This document contains no calculations or measurements, only machine-learned estimates of what each named method would give. Some random noise has been added.

When substitutional B on the Si site placed at the NbNi3-on-SiGe(001) interface (remark: an idealized interface) is treated with surrogate r2SCAN, the segregation energy (negative when the best interface site is more stable than a site inside the semiconductor) is -0.8 eV.
We consider an extra Ni atom between lattice sites at the interface that Si(111) forms with Sn (remark: an idealized interface), for which the surrogate r2SCAN bulk-to-interface segregation energy is -0.67 eV.
In surrogate HSE06, the pairing energy (isolated neutral defects minus neutral pair, positive if bound) associated with S occupying one O site and the Sb-on-O substitution side by side in SnO is about -0.01 eV.
Estimated relaxed film-substrate work of separation for the Cd(0001)/B-ended ZrB2(0001) (aluminium diboride structure) interface with Cl at a dose of 8.7e14 cm^-2 (remark: not checked against measurements) (surrogate r2SCAN): about 0.09 J/m².
In surrogate HSE06, the pairing energy (isolated neutral defects minus neutral pair, positive if bound) associated with one Pt atom in place of a host Ga atom next to the O_Sb substitutional defect in zinc-blende GaSb is 0.5 eV.
